A fitted model's guesses for known or invented materials:

Crystal  Symmetry  Functional  Remark  Estimated bandgap energy [eV]
BaCo3C3  P2_1/m, No. 11  ML-HSE06  -  0.0
Np2Tl6Sn5Te13Se  R3m, No. 160  ML-HSE06  -  0.4
NH4LiBeF4  Pna2_1, No. 33  ML-HSE06  -  9.3
ScZnKSe3  Pnma  ML-HSE06  -  2.4
Sr2Ca4Mg3Te6S3  P4/mmm, No. 123  ML-HSE06  -  1.9
SrSb2O6  P-31m  an ML model of an optimally tuned hybrid with spin-orbit coupling  -  6.1
Ta4Nb6Pb5O30  Cmmm, No. 65  ML-DD-RSH-CAM with spin-orbit coupling  -  3.3
TlBa2F7  P2_1/c, No. 14  ML-HSE06  -  5.4
NaCsGa2O4  P6_3/mmc, No. 194  ML-HSE06  -  4.3
K2ThBr6  P21/c  ML-HSE06  -  5.4
Mg(OH)2 (magnesium hydroxide)  Fd-3m, No. 227  ML-HSE06  -  6.0
TlPbO2Br  P2_1/m, No. 11  ML-HSE06  -  2.2
SmPtF7  P2_1/c, No. 14  ML-HSE06  4f levels left out  4.8
K4SiC  C2/c  ML-HSE06  -  0.0
SnCe4Te6S  P-3m1  ML-HSE06+D3  -  1.4
AuScSnS3  Cmmm, No. 65  ML-HSE06  -  0.5
RbTlZnNiIr2F12  Imma, No. 74  ML-HSE06  -  2.9
K2AgAuO2  Fmmm  ML-HSEsol  -  2.7
Bi2SbTe5  R3m  ML-HSE06  -  0.0
BaRuV2O8  C2/m, No. 12  ML-HSE06  -  2.0
BaMg8Hg3Se12  P1, No. 1  ML-HSEsol  -  2.3
Rh2Si2Se  P2_1, No. 4  ML-HSE06+D3  -  0.2
Dy2FeAsO7  Imma, No. 74  ML-HSE06  4f levels left out  3.2
Al2TeN4  I4/m, No. 87  ML-DD-r2SCANH with spin-orbit coupling  -  3.2